Estimated by a model fitted to DFT

| crystal | method | remark | ideal work of separation [J m⁻²] |
|---|---|---|---|
| LaRh$_2$(111) (Fd$\bar{3}$m) grown on Si(100) (Fd$\bar{3}$m) | surrogate r²SCAN+rVV10 | this method failed a lab check: work of separation | 3.34 |
| Cr$_2$AlC(0001) (P6$_3$/mmc) grown on C(0001) (P6$_3$/mmc) | surrogate r²SCAN+rVV10 | - | 1.58 |
| Sr$_2$Nb$_5$O$_9$(001) (P4/mmm) grown on ScPt$_3$(100) (Pm$\bar{3}$m) | surrogate r²SCAN+rVV10 | - | 2.62 |
| CuTe(001) (Pmmn) grown on Cu$_2$MgSiSe$_4$(010) (Pmn2$_1$) | surrogate r²SCAN+rVV10 | this method failed a lab check: work of separation | 0.29 |